Neural-network predictions for real and hypothetical materials (not calculations).

[ML-r2SCAN] Ta in contact with AlGaN2 (000-1): interface energy per unit area = -0.26 J/m²
[ML-r2SCAN] crystalline W3ReC4 in contact with amorphous HfO2 (remark: a learned potential made the glass): ideal work of separation with unrelaxed surfaces = 1.77 J/m²
[an ML model of a dielectric-dependent hybrid + spin-orbit coupling] Y0.5Bi0.5Al0.5Lu0.5O3/AgNbO3 on LaAl0.5Ga0.5O3(001) (remark: this method failed a lab check): valence band offset ΔE_v (positive if lower in AgNbO3) = 0.26 eV
[ML-r2SCAN+rVV10] intermetallic BaMgAg2Bi2 (P21/m, no. 11), (10-1) face: electron work function = 3.48 eV